Output of a DFT surrogate for real and hypothetical materials (not first-principles results):

- C9H13NO5 (P-1): ML-DFT-r2SCAN refractive index 1.621
- As1 Cs6 Na3 O12 Sb2 (P-1): ML-r2SCANh, of the electrons alone, at long wavelengths refractive index 1.68